Surrogate-model predictions

Formula; System; Functional; Long-range migration barrier [eV]
SiC; vacancy-assisted S on C sites (with V_C) carrying total charge 0, 3C; surrogate r2SCAN; 4.24